Estimates, from a fitted model

# ML-estimated forbidden gap [electronvolts]; ML-estimated Debye temperature [K]; ML-estimated melting point [kelvins]; ML-estimated average atomic volume [Å³ per atom]
Sr2BiAsO6 = 3.26, 306, 1500, 15.87
Zr0.3Ti0.7NiO3 [R-3] = 2.52, 589, 1972, 10.30
La4Mn2Zn2TcO14 = 1.45, 388, 1691, 12.59
LiV7Ca9O27 = 3.37, 462, 1533, 13.54
K0.4Cs0.6EuS2 = 1.87, 209, 1494, 28.8
Lu0.1Nd0.9VO4 = 3.59, 396, 2013, 14.28
Cs2SnSeBr6 = 1.80, 122, 757, 35.8
HoLiTe2 = 1.83, 200, 1604, 28.4
Pb0.9Ag0.1Se = 0.39, 159, 1127, 28.0
CsFe0.02Ge0.98I3 = 1.62, 123, 720, 43.0
AgBiSrSe3 = 0.90, 190, 1145, 26.8
KCN0.9O0.1 = 5.31, 206, 583, 21.6
Tl2Te2S [Pnma] = 0.75, 118, 668, 30.9
La2Sn0.4Ge0.6Se5 = 1.56, 223, 1479, 26.6
YTi0.08Mn0.92O3 = 1.41, 508, 2042, 12.02
SrPd(IO3)4 = 1.91, 229, 786, 15.88
Cs0.95K0.05LiSe = 3.16, 189, 1047, 29.3
Ga7Al0.75B0.25P8 = 2.20, 447, 1548, 20.0
BaTi3Nb2O10 = 0.76, 521, 1934, 12.05
CsTi0.2W1.8O6 [Fd-3m] = 3.25, 296, 1330, 15.59
CaAl0.4Mn0.6B3O7 = 4.25, 687, 1408, 9.67
Cu2GeO2.69S0.31 = 2.03, 326, 1155, 13.02
AgAs0.7P0.3S4Zn = 2.25, 249, 922, 21.4
ZnPbO3 = 2.13, 313, 1348, 12.30